Machine-learning estimates, not calculations

{"formula": "c-In2O3", "case": "Ca(In)-Hf(In) complex", "xc": "surrogate hybrid DFT (HSE06)", "remark": "shallow levels aren't counted", "(+/0) donor level above the valence band [eV]": 0.32}
{"formula": "monoclinic HfO2", "case": "Ni(Hf)-O(Hf) complex", "xc": "estimated hybrid DFT (HSE06)", "remark": "shallow levels aren't counted", "(4−/5−) transition level above the valence band [eV]": 4.76}
{"formula": "wurtzite GaN", "sg": "P63mc", "case": "Mn on Ga's site next to P on Ga's site", "xc": "ML-estimated hybrid DFT (HSE06)", "remark": "shallow levels aren't counted", "(2+/+) double donor level above the valence band [eV]": 0.74}
{"formula": "diamond cubic Si", "sg": "Fd-3m, no. 227", "case": "Au(Si)-O(Si) complex", "xc": "estimated hybrid DFT (HSE06)", "remark": "shallow levels aren't counted", "(+/0) donor level above the valence band [eV]": 0.52}
{"formula": "rhombohedral LaAlO3", "sg": "R-3c", "case": "Ba on Al's site next to Sc on Al's site", "xc": "surrogate hybrid DFT (HSE06)", "remark": "shallow levels aren't counted", "(0/−) acceptor level above the valence band [eV]": 1.25}
{"formula": "HfSiO4", "sg": "I4_1/amd, no. 141", "case": "Be(Hf)-Cu(Si) complex", "xc": "ML-estimated hybrid DFT (HSE06)", "remark": "shallow levels aren't counted", "(−/2−) double acceptor level above the valence band [eV]": 1.58}
{"formula": "2H-WSe2", "case": "Ge(W)-V(W) complex", "xc": "estimated hybrid DFT (HSE06)", "remark": "shallow levels aren't counted", "(−/2−) double acceptor level above the valence band [eV]": 0.73}
{"formula": "cubic Sc2O3", "sg": "Ia-3", "case": "Al on Sc's site next to interstitial Co", "xc": "estimated hybrid DFT (HSE06)", "remark": "shallow levels aren't counted", "(0/−) acceptor level above the valence band [eV]": 5.18}
{"formula": "wurtzite BeO", "case": "Ca(Be)-C(i) complex", "xc": "estimated hybrid DFT (HSE06)", "remark": "shallow levels aren't counted", "(+/0) donor level above the valence band [eV]": 4.1}
{"formula": "alpha-quartz SiO2", "case": "C(Si)-Y(Si) complex", "xc": "ML-estimated hybrid DFT (HSE06)", "remark": "shallow levels aren't counted", "(2+/+) double donor level above the valence band [eV]": 0.07}
{"formula": "zincblende GaP", "case": "Li(Ga)-Mn(i) complex", "xc": "ML-predicted hybrid DFT (HSE06)", "remark": "shallow levels aren't counted", "(0/−) acceptor level above the valence band [eV]": 1.32}
{"formula": "4H-SiC", "sg": "P6_3mc, no. 186", "case": "Ag(C)-In(Si) complex", "xc": "ML-hybrid DFT (HSE06)", "remark": "shallow levels aren't counted", "(0/−) acceptor level above the valence band [eV]": 1.46}
{"formula": "β-Ga2O3", "sg": "C2/m", "case": "B on Ga's site next to In on Ga's site", "xc": "ML-predicted hybrid DFT (HSE06)", "remark": "shallow levels aren't counted", "(+/0) donor level above the valence band [eV]": 0.59}
{"formula": "theta-Al2O3", "sg": "C2/m", "case": "interstitial K next to interstitial K", "xc": "ML-estimated hybrid DFT (HSE06)", "remark": "shallow levels aren't counted", "(2+/0) transition level above the valence band [eV]": 5.61}
{"formula": "zinc-blende ZnSe", "sg": "F-43m", "case": "B on Zn's site next to a vacancy of Se", "xc": "ML-estimated hybrid DFT (HSE06)", "remark": "shallow levels aren't counted", "(+/−) transition level above the valence band [eV]": 2.02}
{"formula": "HfZrO4", "sg": "Pc, no. 7", "case": "Be(Zr)-F(i) complex, an ordered alloy", "xc": "estimated hybrid DFT (HSE06)", "remark": "shallow levels aren't counted", "(−/3−) transition level above the valence band [eV]": 2.03}